Output of a DFT surrogate for real and hypothetical materials:

Zr6Ta5BeC6 (P-3m1) | ML-r²SCAN | ħω_p (r²SCAN) 2.90 eV
Mg4Cu2In (P63/mmc) | ML-r²SCAN | unscreened plasma frequency 5.33 eV